Surrogate-model predictions

Q: What does surrogate HSE06 give for the Co interstitial in the first coordination shell of the Ca_Hf substitutional defect in monoclinic HfO2 (remark: shallow levels aren't counted)?
A: The E(0/-1) − E_VBM is 3.34 eV.